* F18Fe3Mn4 (P-1, #2): ML-r2SCAN+U effective mass of electrons along the crystallographic c axis 7.3 m_e
* MgO12P3TiV (Cc, #9): ML-r2SCAN+U C12 110 GPa
* SiGe (110) (F-43m) on Te (10-10) (P3121): ML-r2SCAN+rVV10 interfacial dipole shift 0.26 eV
* Rb2Si3O7 (P63/mmc): ML-r2SCAN electron polaron coupling constant α 2.45